Learned estimates of DFT results for known or invented materials (not first-principles results).

GeW18S35 (space group P3m1), at 300 K / ML-r2SCAN+rVV10 / lattice thermal conductivity without isotope scattering 43 W/m·K
MgSe₂ (space group Pa3̄, No. 205), Cl incorporated on the Se sublattice / ML-HSE06 hybrid DFT (remark: further charges may be stable) / trap level E_t − E_v (0/−) 1.24 eV
Cmcm Ca3VN3(001) on I-42d MgSiAs2(110) / ML-r2SCAN+rVV10 (remark: this method failed a lab check) / work of separation W_sep 1.53 J/m²
bilayer GaTe (space group 194) / ML-r2SCAN+rVV10 (remark: this method failed a lab check) / ideal work of separation 0.232 J/m²
interface between a-HfO₂ and 1L WS₂ / ML-r2SCAN with hybrid band edges (remark: a learned potential made the glass; this method failed a lab check) / conduction band discontinuity (HfO₂ minus WS₂) 1.92 eV
HoCaB₅O₁₀ (space group P2₁/c, No. 14) / ML-r2SCAN meta-GGA / enthalpy of formation -2.99 eV per atom
Se-Te-Si-Sb glass (35 at.% Te, 19 at.% Si and 10 at.% Sb, balance Se) / ML-r2SCAN+D3 (remark: a learned potential made the glass) / per-atom formation energy -0.16 eV per atom
(210)-oriented GaCu₂Si surface (space group Fm3̄m, No. 225) / ML-r2SCAN meta-GGA / work function Φ 4.56 eV
(021)-oriented VW surface (space group Cmmm, No. 65) / ML-DFT (PBEsol) / work function Φ 4.02 eV
NaNbO₃ (space group R3c, No. 161) / ML-HSE06 hybrid DFT / electronic contribution to the dielectric constant 4.39
amorphous SiO₂–HfO₂ dielectric stack incorporating a layer of Lu–Ce–O with cation fractions of 50% Lu and 50% Ce / ML-r2SCAN meta-GGA (remark: a learned potential made the glass; this method failed a lab check; the HfO2 is largely crystalline) / Vth change -0.371 V
Ag2Mo2O7 (space group P-1), S on Mo's site / ML-r2SCAN with HSE06 band edges (remark: further charges may be stable) / trap level E_t − E_v (0/−) 1.61 eV